Estimated by a model fitted to DFT

Task: estimate the ML-HSE06 result for a nearest-neighbor pair of interstitial Cr and Sn in place of one Hf atom in monoclinic HfO2.
Answer: binding energy (positive if they attract) (Fermi level at the host's own trapped hole's level) 0.22 eV

Q: What does ML-HSE06 give for Ga substituting for O and the Be interstitial side by side in monoclinic ZrO2?
A: The E_B (neutral) is 3.09 eV.

Task: estimate the ML-r2SCAN result for N(i)^+1 in θ-Al2O3.
Answer: kinetic barrier to long-range diffusion 1.52 eV

Task: estimate the estimated HSE06 result for a single S atom replacing C paired with a single Sn atom replacing Si at nearest-neighbour distance in 4H-SiC [P63mc].
Answer: defect-pair binding energy for S_C(+1) + Sn_Si(0) → S_C–Sn_Si(+1) -0.05 eV

Task: estimate the ML-estimated HSE06 result for Be on Ga's site next to interstitial Co in hexagonal GaN (remark: shallow levels aren't counted).
Answer: ε(+2/+1) − E_V 0.64 eV

Task: estimate the ML-predicted HSE06 result for a nearest-neighbor pair of K at a Si site and I replacing an O atom in α-quartz SiO2 [P3221].
Answer: binding energy (positive if they attract) (I_O(+1) + K_Si(-2) → I_O–K_Si(-1)) 4.13 eV

Task: estimate the ML-HSE06 result for C on the O sublattice and one O atom in an interstitial position on neighbouring sites in beta-Ga2O3 [C2/m] (remark: shallow levels aren't counted).
Answer: position of the +2/0 level above the VBM 3.04 eV